Surrogate-model predictions

hexagonal La2O3, Cd on interstitial sites [+2] | ML-predicted r2SCAN | rate-limiting migration barrier: 0.67 eV